Machine-learning estimates, not calculations

Within ML-DFT-HSE06, Se on C's site next to interstitial Be in 4H-SiC (P63mc) is found to have a binding energy for Se_C[2+] + Be_i[0] -> (Se_C–Be_i)[2+] (positive if bound) of 0.44 eV. Mg on Si's site next to Mg on Si's site in HfSiO4 (I41/amd) was studied in surrogate DFT-HSE06, where its binding energy for Mg_Si[1−] + Mg_Si[1−] -> (Mg_Si–Mg_Si)[2−] (positive if bound) equals 0.74 eV. Within ML-predicted DFT-HSE06, Al on Ga's site next to Mg on In's site in InGaZnO4 (P2/m) (an ordered alloy) is found to have a binding energy for Al_Ga[0] + Mg_In[1+] -> (Al_Ga–Mg_In)[1+] (positive if bound) of 0.03 eV. Within surrogate DFT-HSE06, a defect pair of a tin-on-indium substitution and a potassium-on-indium substitution (Sn_In–K_In) in bixbyite indium(III) oxide (#206) is found to have a binding energy for neutral defects (positive if bound) of 2.33 eV. Within ML-estimated DFT-HSE06, a defect pair of interstitial manganese and interstitial fluorine (Mn_i–F_i) in baddeleyite-type hafnia is found to have a binding energy for F_i[1−] + Mn_i[2+] -> (F_i–Mn_i)[1+] (positive if bound) of 0.88 eV. A defect pair of a nitrogen self-interstitial and interstitial cobalt (N_i–Co_i) in hexagonal gallium(III) nitride was studied in estimated DFT-HSE06, where its binding energy for Co_i[2+] + N_i[1+] -> (Co_i–N_i)[3+] (positive if bound) equals -0.3 eV. Within ML-DFT-HSE06, a defect pair of an antimony-on-indium substitution and a sulfur-on-phosphorus substitution (Sb_In–S_P) in ZB indium(III) phosphide is found to have a binding energy for S_P[1+] + Sb_In[2+] -> (S_P–Sb_In)[3+] (positive if bound) of -1.04 eV. Within surrogate DFT-HSE06, a defect pair of interstitial chromium and a potassium-on-silicon substitution (Cr_i–K_Si) in alpha-quartz silicon dioxide (#154) is found to have a binding energy for K_Si[1−] + Cr_i[1+] -> (K_Si–Cr_i)[0] (positive if bound) of 4.01 eV. A defect pair of a tin-on-titanium substitution and a germanium-on-titanium substitution (Sn_Ti–Ge_Ti) in anatase titania was studied in surrogate DFT-HSE06, where its binding energy for E_F = E_v + E_g/2 (positive if bound) equals 0.02 eV.